Output of a DFT surrogate for materials that may not exist (not first-principles results).

At the ML-r2SCAN+rVV10 level, a Pb(111)/N-terminated Ta<sub>2</sub>N(−12−11) stack (remark: this method failed a lab check) shows a contact angle of 0 degrees.

At the ML-r2SCAN+rVV10 level, a Sb(0001)/anatase-structured TiO<sub>2</sub>(001) stack (remark: this method failed a lab check) shows a contact angle of 80 degrees.